Machine-learning estimates, not calculations

1. cubic gallium nitride (100)/cubic tin telluride (100): estimated r2SCAN+rVV10 work of separation 2.93 J/m²
2. Ir(001) on Hf-ended SrHfO3(101) (orthorhombic perovskite structure): estimated r2SCAN+rVV10 (remark: this method failed a lab check: a work of adhesion's change between two substrates) work of separation 1.93 J/m²
3. P42/mnm MoO2(001) on R-3m NaTlO2(10-14): estimated r2SCAN+rVV10 (remark: this method failed a lab check: work of separation) work of separation 2.49 J/m²
4. cubic zirconium dodecaboride (100)/tetragonal barium peroxide (001): estimated r2SCAN+rVV10 (remark: this method failed a lab check: work of separation) work of separation 4.26 J/m²